Crystal; Theory; Remark; Vt shift [V]
a-SiO2/(Sr,Mg)Ox/a-HfO2 (Sr:Mg = 75:25 in the interlayer); ML-r2SCAN; "a learned potential made the glass; this method failed a lab check; the HfO2 is largely crystalline"; -1.007
a-SiO2/(Zr,Ti)Ox/a-HfO2 (Zr:Ti = 75:25 in the interlayer); ML-r2SCAN; "a learned potential made the glass; this method failed a lab check; the HfO2 is largely crystalline"; -0.063
a-SiO2/(Al,Ra)Ox/a-HfO2 (Al:Ra = 50:50 in the interlayer); ML-r2SCAN; "a learned potential made the glass; this method failed a lab check; the HfO2 is largely crystalline"; -0.607
a-SiO2/(Ba,B)Ox/a-HfO2 (Ba:B = 75:25 in the interlayer); ML-r2SCAN; "a learned potential made the glass; this method failed a lab check; the HfO2 is largely crystalline"; -1.221
a-SiO2/(Y,Dy)Ox/a-HfO2 (Y:Dy = 50:50 in the interlayer); ML-r2SCAN; "a learned potential made the glass; this method failed a lab check; the HfO2 is largely crystalline"; -0.388
BO_x-inserted amorphous SiO2/HfO2 at a cation dose of 10.9×10¹⁴ cm⁻²; ML-r2SCAN; "a learned potential made the glass; this method failed a lab check; the HfO2 is largely crystalline"; -0.140
amorphous SiO2/HfO2 with an oxide layer of 50% Lu and 50% Ga; ML-r2SCAN; "a learned potential made the glass; this method failed a lab check; the HfO2 is largely crystalline"; -0.083
amorphous SiO2/HfO2 with an oxide layer of 50% B and 50% W; ML-r2SCAN; "a learned potential made the glass; this method failed a lab check; the HfO2 is largely crystalline"; -0.211
amorphous SiO2/HfO2 with an oxide layer of 50% Ge and 50% Bi; ML-r2SCAN; "a learned potential made the glass; this method failed a lab check; the HfO2 is largely crystalline"; -0.491
amorphous SiO2/HfO2 with an oxide layer of 75% Ag and 25% V; ML-r2SCAN; "a learned potential made the glass; this method failed a lab check; the HfO2 is largely crystalline"; -0.843
a-SiO2/(Nb,Yb)Ox/a-HfO2 (Nb:Yb = 75:25 in the interlayer); ML-r2SCAN; "a learned potential made the glass; this method failed a lab check; the HfO2 is largely crystalline"; -0.125
a-SiO2/(Bi,Sn)Ox/a-HfO2 (Bi:Sn = 75:25 in the interlayer); ML-r2SCAN; "a learned potential made the glass; this method failed a lab check; the HfO2 is largely crystalline"; -0.538
NbO_x-inserted amorphous SiO2/HfO2 at a cation dose of 3.6×10¹⁴ cm⁻²; ML-r2SCAN; "a learned potential made the glass; this method failed a lab check; the HfO2 is largely crystalline"; -0.238
a-SiO2/(Ta,Tl)Ox/a-HfO2 (Ta:Tl = 50:50 in the interlayer); ML-r2SCAN; "a learned potential made the glass; this method failed a lab check; the HfO2 is largely crystalline"; -0.667
a-SiO2/(P,Lu)Ox/a-HfO2 (P:Lu = 75:25 in the interlayer); ML-r2SCAN; "a learned potential made the glass; this method failed a lab check; the HfO2 is largely crystalline"; -0.378
a-SiO2/(Ba,Sm)Ox/a-HfO2 (Ba:Sm = 50:50 in the interlayer); ML-r2SCAN; "a learned potential made the glass; this method failed a lab check; the HfO2 is largely crystalline"; -1.003
amorphous SiO2/HfO2 with an oxide layer of 75% Mg and 25% Te; ML-r2SCAN; "a learned potential made the glass; this method failed a lab check; the HfO2 is largely crystalline"; -0.400
amorphous SiO2/HfO2 with an oxide layer of 75% B and 25% In; ML-r2SCAN; "a learned potential made the glass; this method failed a lab check; the HfO2 is largely crystalline"; -0.127
amorphous SiO2/HfO2 with an oxide layer of 75% Th and 25% Be; ML-r2SCAN; "a learned potential made the glass; this method failed a lab check; the HfO2 is largely crystalline"; -0.318
a-SiO2/(Ca,Ga)Ox/a-HfO2 (Ca:Ga = 50:50 in the interlayer); ML-r2SCAN; "a learned potential made the glass; this method failed a lab check; the HfO2 is largely crystalline"; -0.456
amorphous SiO2/HfO2 with an oxide layer of 75% Sc and 25% W; ML-r2SCAN; "a learned potential made the glass; this method failed a lab check; the HfO2 is largely crystalline"; -0.123
a-SiO2/(Ta,V)Ox/a-HfO2 (Ta:V = 75:25 in the interlayer); ML-r2SCAN; "a learned potential made the glass; this method failed a lab check; the HfO2 is largely crystalline"; -0.285
a-SiO2/(Lu,In)Ox/a-HfO2 (Lu:In = 75:25 in the interlayer); ML-r2SCAN; "a learned potential made the glass; this method failed a lab check; the HfO2 is largely crystalline"; -0.193
a-SiO2/(Be,Cs)Ox/a-HfO2 (Be:Cs = 50:50 in the interlayer); ML-r2SCAN; "a learned potential made the glass; this method failed a lab check; the HfO2 is largely crystalline"; -1.285
a-SiO2/(Ba,U)Ox/a-HfO2 (Ba:U = 50:50 in the interlayer); ML-r2SCAN; "a learned potential made the glass; this method failed a lab check; the HfO2 is largely crystalline"; -0.599
a-SiO2/(Mg,Mo)Ox/a-HfO2 (Mg:Mo = 50:50 in the interlayer); ML-r2SCAN; "a learned potential made the glass; this method failed a lab check; the HfO2 is largely crystalline"; -0.234
amorphous SiO2/HfO2 with an oxide layer of Ce, at 3.6×10¹⁴ cations/cm²; ML-r2SCAN; "a learned potential made the glass; this method failed a lab check; the HfO2 is largely crystalline"; -0.486
amorphous SiO2/HfO2 interface modified by a layer of rubidium oxide; ML-r2SCAN; "a learned potential made the glass; this method failed a lab check; the HfO2 is largely crystalline"; -2.192
amorphous SiO2/HfO2 with an oxide layer of 75% Al and 25% Lu; ML-r2SCAN; "a learned potential made the glass; this method failed a lab check; the HfO2 is largely crystalline"; 0.025
a-SiO2/(Cs,Y)Ox/a-HfO2 (Cs:Y = 50:50 in the interlayer); ML-r2SCAN; "a learned potential made the glass; this method failed a lab check; the HfO2 is largely crystalline"; -1.211
a-SiO2/(Al,V)Ox/a-HfO2 (Al:V = 50:50 in the interlayer); ML-r2SCAN; "a learned potential made the glass; this method failed a lab check; the HfO2 is largely crystalline"; 0.029
a-SiO2/(Mo,Zr)Ox/a-HfO2 (Mo:Zr = 75:25 in the interlayer); ML-r2SCAN; "a learned potential made the glass; this method failed a lab check; the HfO2 is largely crystalline"; -0.212